Machine-learning estimates for real and hypothetical materials (not first-principles results)

LaLi2PuS2Se2 (P4mm, #99) by ML-DFT-r2SCAN => effective mass of holes 3.07 mₑ
Be5CuHf3 (P-62m, #189) by ML-DFT-r2SCAN => rigidity modulus 92 GPa
AgInNiPt14 (P4/mmm, #123), neutral Pt vacancy defect, at the Pt-rich extreme by ML-DFT-r2SCAN => energy of formation 0.59 eV
RbSmSe2(0001) deposited on TlCl(110) by ML-r2SCAN+rVV10 (remark: this method failed a lab check) => ideal work of separation 0.41 J m-2
IrRh3(20-21) (P6_3/mmc, #194) by ML-DFT-r2SCAN => work function Φ 5.21 eV
Nb dissolved in Ru at 750 K by ML-DFT-r2SCAN => Gibbs free energy of grain boundary segregation -0.32 eV
ZrGa deposited on α-Ga2O3(0001) by ML-DFT-r2SCAN => specific interface energy γ_i -1.93 J m-2
In0.125Al0.1875Ga0.6875N/Ga0.9375Al0.0625N heterojunction (substrate: GaN(0001)) by ML-HSE06 + spin-orbit coupling (remark: this method failed a lab check) => conduction-band offset (Al0.0625Ga0.9375N minus In0.125Al0.1875Ga0.6875N) 0.22 eV
F8HgK3Rb3 (R-3m, #166) by ML-r2SCAN+rVV10 => rigidity modulus 13.2 GPa
amorphous LaGeAlON (24 at.% La, 10.1 at.% Ge, 8 at.% Al, 37 at.% O and 20.8 at.% N) by ML-r2SCAN with HSE06's shift (remark: a learned potential made the glass; this method failed a lab check) => predicted Tauc gap 3.49 eV
CaTiTeO6 (P312), F on O's site, in the growth that favours it most by ML-r2SCAN with HSE06 band edges (remark: further charges may be stable) => energy of defect formation with the Fermi level at the gap centre 0.24 eV
Cs3Ga2O4 (P-1) by ML-DFT-HSE06 => predicted band-gap energy 3.02 eV